formula; symmetry; case; functional; result
CsEr2Ag3Te5; Cmcm; -; ML-r²SCAN+rVV10; vibrational Helmholtz energy A_vib at 600 K -258 meV per atom
Fe7NiAuB8; Pmmn; -; ML-r2SCAN; imaginary part of the dielectric function at 633 nm 20.4
BaSr2Te3; P-3m1; -; ML-r2SCAN; electronic polarizability 34.0 Å³ per formula unit
Ba8Tb4CuW3O24; I4/mmm; -; ML-r²SCAN shifted to the HSE06 gap; direct absorption onset at α = 10 μm⁻¹ 4.61 eV
La2Fe15Ga2; R-3m; -; ML-r2SCAN; longitudinal wave velocity 4.97 km/s
TlIn2NpI6; R3; -; ML-HSE06; estimated smallest direct gap 2.92 eV
Zr6V12In3Ga2Sn5; I4/mmm; -; ML-r2SCAN; lowest plasmon frequency 16.4 eV
Li2S2O8; P-1; temperature: 300 K; ML-r2SCAN; thermal-conductivity-weighted median phonon lifetime 2.33 ps
La6PtPb; F4132; -; ML-r2SCAN; ρ 7.91 g cm⁻³
Ca4ErIn2Cu4Pd4; Imm2; -; ML-r2SCAN; worst-axis ρ0λ 24.8 ×10⁻¹⁶ Ω m²
Y3NiCo2; C2/m; -; ML-r2SCAN; spin polarization of the current 24 %
Cd3HgBr8; R-3m; -; ML-r²SCAN+rVV10 shifted to the HSE06 gap; direct absorption onset at α = 10 μm⁻¹ 4.20 eV
Y3In2B3O12; Ia-3d; -; ML-r²SCAN shifted to the HSE06 gap; direct absorption onset at α = 10 μm⁻¹ 6.69 eV
Hf2Pd4In3; P-3m1; -; ML-r2SCAN; bulk modulus of elasticity 141 GPa
Hf2TiZn; P4/mmm; -; ML-r2SCAN; minimum plasma frequency 2.69 eV
C7H7I2N; P21/c; -; ML-r²SCAN+rVV10 shifted to the HSE06 gap; direct absorption onset at α = 10 μm⁻¹ 2.76 eV